However they are worded, all statements below give machine-learned estimates of the named method's results, not calculations or measurements. Some random noise has been added.

For the relaxed separation work (lower of the values for leaving the impurity on the film or on the substrate) of platinum(111) bonded to germanium dioxide (110) (rutile structure) with a sheet density of 4.2e14 O atoms per cm² in between (remark: this method failed a lab check: a work of adhesion's change between two substrates), estimated r²SCAN+rVV10 yields 0.90 J/m2.
In this work, the segregation energy (best interface site versus semiconductor bulk, negative values favour pile-up) for interstitial Ag at the interface of Pd2Ge on germanium(111) (remark: an idealized interface) at the estimated r²SCAN level is -2.0 eV.
With exchange and correlation described by estimated HSE06, the pairing energy (positive means attraction) for neutral defects for substitutional N neighboring substitutional Zr in α-germanium is about 2.6 eV.
The estimated HSE06 functional places the binding energy Eb (isolated defects minus complex) for neutral pair from neutral constituents for P on Ge's site next to interstitial Co in diamond-cubic Ge (Fd-3m) at 0.8 eV.
For an interface holding F at 3.9 atoms per nm² between rhodium(001) and titanium dioxide (110) (rutile structure) (remark: this method failed a lab check: a work of adhesion's change between two substrates), the estimated r²SCAN+rVV10 relaxed adhesion energy (work per area to split the interface, minimized over which surface keeps the impurity) is about 1.9 J/m2.
Turning to the Li_i defect in the interfacial region of BaGe6 (relaxed from COD 4341768)/silicon(110) (remark: an idealized interface), the estimated r²SCAN dopant segregation energy amounts to -1.0 eV.
Using estimated HSE06, we find that the binding energy E_b (energy cost of separating the pair) for neutral pair from neutral constituents for the Ba–Cd complex (Ba(In)–Cd(In)) in indium phosphide is 0.5 eV.
Next is platinum(111) on lanthanum indate (001) (orthorhombic perovskite type) with 9.2 atoms/nm² of S trapped beneath the film (remark: this method failed a lab check: a work of adhesion's change between two substrates), where estimated r²SCAN+rVV10 puts the relaxed separation work at 0.7 J/m2.
This section concerns Ta on Si's site next to interstitial Cr in 4H-SiC (P63mc), whose complex binding energy (neutral defects, isolated defects minus complex) in estimated HSE06 is 1.5 eV.
